Estimated by a model fitted to DFT

## wurtzite ZnO, interstitial Mo (Mo_i) diffusion, +4 charge state
ML-r2SCAN results
migration barrier: 1.36 eV